# Learned estimates of DFT results for known or invented materials (not first-principles results)

Task: estimate the ML-r2SCAN+rVV10 result for Ge12H10CdN2O8 [P2/c].
Answer: hole effective mass mp* 2.1 m_0

Task: estimate the ML-r2SCAN+rVV10 result for Ba2YLaSe5 [Cmc21].
Answer: hole effective mass mp* 1.0 m_0

Task: estimate the ML-r2SCAN+rVV10 result for CaH31C25N3Cl2O10 [P1].
Answer: hole effective mass mp* 13 m_0

Task: estimate the ML-r2SCAN result for SrRhF5 [R3].
Answer: hole effective mass mp* 18 m_0

Q: What does ML-r2SCAN give for Tl2HfO5 [Cmc21]?
A: The hole effective mass mp* is 2.3 m_0.

Task: estimate the ML-r2SCAN result for Nd3ZnCrS7 [P63].
Answer: hole effective mass mp* 1.4 m_0

Q: What does ML-r2SCAN+rVV10 give for Cu2SnCl6 [R-3]?
A: The hole effective mass mp* is 5 m_0.

Q: What does ML-r2SCAN+rVV10 give for Sr(NH3)2Cl2 [Fm-3m]?
A: The hole effective mass mp* is 2.7 m_0.

Task: estimate the ML-r2SCAN+rVV10 result for MgSc2S4 [Cmc21].
Answer: hole effective mass mp* 0.8 m_0

Task: estimate the ML-r2SCAN+rVV10 result for Np2Br3F [Cm].
Answer: hole effective mass mp* 10 m_0

Q: What does ML-r2SCAN give for Ni2LaSbO6 [C2/m]?
A: The hole effective mass mp* is 4 m_0.

Task: estimate the ML-r2SCAN+rVV10 result for Li2Br13 [P-1].
Answer: hole effective mass mp* 3.2 m_0

Task: estimate the ML-r2SCAN result for RbSmGaH7 [P2/c].
Answer: hole effective mass mp* 1.2 m_0

Q: What does ML-r2SCAN give for Ag2B6O9F2 [Cc]?
A: The hole effective mass mp* is 14 m_0.

Q: What does ML-r2SCAN give for Na2GaAlSn4 [P21]?
A: The hole effective mass mp* is 0.32 m_0.

Q: What does ML-r2SCAN give for Cs4P2Se6·4H2O [Pnnm]?
A: The hole effective mass mp* is 2.3 m_0.

Task: estimate the ML-r2SCAN+rVV10 result for C5H5Br2Fe [Pca21].
Answer: hole effective mass mp* 17 m_0

Q: What does ML-r2SCAN, averaged at 300 K, over all directions give for In5Ga15Ag4Se32 [P-42m]?
A: The direction-averaged hole mass is 1.6 m_0.

Q: What does ML-r2SCAN give for Ho2Te4O11 [C2/c]?
A: The hole effective mass mp* is 2.3 m_0.

Task: estimate the ML-r2SCAN+U result for VCrGa4Cu6O12 [Pm].
Answer: hole effective mass mp* 7 m_0

Task: estimate the ML-r2SCAN+rVV10 result for K2PtAs2Se6 [Cmmm].
Answer: hole effective mass mp* 0.9 m_0

Task: estimate the ML-r2SCAN result for CsLiCa2N4O [C2/c].
Answer: hole effective mass mp* 2.8 m_0

Task: estimate the ML-r2SCAN+U+rVV10 result for Li2GaI4 [I-42m].
Answer: hole effective mass mp* 2.1 m_0

Q: What does ML-r2SCAN give for CuSbTeSe [Pnma]?
A: The hole effective mass mp* is 0.8 m_0.

Task: estimate the ML-r2SCAN, averaged at 300 K, over all directions result for Li2MgSiSe4 [P-1].
Answer: direction-averaged hole mass 1.4 m_0

Q: What does ML-r2SCAN+rVV10 give for K3Rb3Ta3AuI20 [C2]?
A: The hole effective mass mp* is 2.4 m_0.

Q: What does ML-r2SCAN give for Yb2ScTaO6 [P-1]?
A: The hole effective mass mp* is 21 m_0.

Q: What does ML-r2SCAN give for Na3Li3AcCdBr11 [I-4]?
A: The hole effective mass mp* is 4 m_0.

Task: estimate the ML-r2SCAN result for Rb4ThO4 [P-1].
Answer: hole effective mass mp* 5 m_0

Q: What does ML-r2SCAN give for Y2ZnPdO6 [P21/c]?
A: The hole effective mass mp* is 2.4 m_0.

Q: What does ML-r2SCAN+rVV10 give for C10H18Br2O6Ge2 [P21/c]?
A: The hole effective mass mp* is 7 m_0.

Task: estimate the ML-r2SCAN+rVV10 result for Ba2Zr3O8 [C2/c].
Answer: hole effective mass mp* 4 m_0